Estimates, from a fitted model

For each compound: ML-estimated bulk modulus B [gigapascals]; ML-estimated highest phonon frequency [cm⁻¹]; ML-estimated linear thermal expansion coefficient [10⁻⁶ K⁻¹]; ML-estimated mean atomic volume [Å³]; ML-estimated thermal conductivity [W/(m K)]
La3Si5 (P6/mmm): 75, 404, 12.4, 22.2, 15.0
FeIrPd: 220, 234, 10.7, 13.77, 34.4
GaC: 130, 850, 8.8, 12.38, 22.4
Zn0.88Be0.12S: 80, 513, 7.6, 19.12, 5.7
Co2O: 160, 467, 12.2, 10.38, 18.6
Co2Mo: 250, 312, 9.3, 12.17, 19.6
In12Se: 39, 136, 25.1, 26.8, 17.1
Co0.4Rh3.6Os: 280, 243, 8.3, 13.62, 61